Surrogate-model predictions

Within estimated HSE06, interstitial Li beside Cl on the C site in 4H-SiC is found to have a binding energy (positive if they attract) (Fermi level at the valence band's top) of -1.07 eV.
Within ML-estimated HSE06, a complex of the N_i defect and a single Co interstitial at nearest-neighbour separation in sapphire (Al2O3) (remark: shallow levels aren't counted) is found to have a position of the +2/+1 level above the VBM of 2.72 eV.
The Pd interstitial [+2] in Sc2O3 (Ia-3) (bixbyite) was studied in estimated r2SCAN, where its hopping barrier for long-range diffusion equals 1.95 eV.
Within estimated HSE06, N at a site normally held by O and a single P atom replacing Hf side by side in HfO2 (Pca21) is found to have a binding energy for E_F pinned at the host's own trapped hole's level of 1.06 eV.